These calculated values have been blurred a little, so none is exact

wurtzite AlN [P63mc], Ge on Al's site next to interstitial H; approximate HSE06 hybrid DFT; binding energy of the complex (positive = bound) for Fermi level at the valence band maximum -0.57 eV
hexagonal La2O3, complex of a Ge-on-La substitution and an Y-on-La substitution; approximate HSE06 hybrid DFT (remark: the host may rearrange around Ge_La–Y_La(-3)); binding energy of the complex (positive = bound) for Ge_La′′′ + Y_La× -> (Ge_La–Y_La)′′′ 0.2 eV
diamond (C), complex of Be at a substitutional site and Sn at a substitutional site; approximate HSE06 hybrid DFT; binding energy of the complex (positive = bound) for Be_C′ + Sn_C× -> (Be_C–Sn_C)′ 1.96 eV
zinc-blende GaAs [F-43m], C on As's site next to Ga on As's site; approximate HSE06 hybrid DFT; binding energy of the complex (positive = bound) for C_As′ + Ga_As′ -> (C_As–Ga_As)′′ -0.31 eV
alpha-Al2O3 [R-3c], vacancy of Al next to a vacancy of O; approximate HSE06 hybrid DFT (remark: v_Al can rearrange into a lower defect); binding energy of the complex (positive = bound) for Vac_Al′′′ + Vac_O• -> (Vac_Al–Vac_O)′′ 1.87 eV
calcium fluoride CaF2 [Fm-3m], complex of an Y-on-Ca substitution and a F vacancy defect; approximate HSE06 hybrid DFT; binding energy of the complex (positive = bound) for Fermi level at the host's own trapped hole's level -0.31 eV
m-HfO2, complex of a Ba-on-Hf substitution and a W-on-Hf substitution; approximate HSE06 hybrid DFT (remark: the host may rearrange around Ba_Hf–W_Hf(+2); the host may rearrange around Ba_Hf(0)); binding energy of the complex (positive = bound) for Ba_Hf× + W_Hf•• -> (Ba_Hf–W_Hf)•• 0.08 eV
diamond-cubic Ge [Fd-3m], vacancy of Ge next to interstitial F; approximate HSE06 hybrid DFT; binding energy of the complex (positive = bound) for neutral defects 1.59 eV